These calculated values have been blurred a little, so none is exact

formula	system	method	migration barrier (along [0 0 1]) [eV]
HfO2	diffusing Ni interstitials with charge 0, polar orthorhombic	approximate HSE06	0.77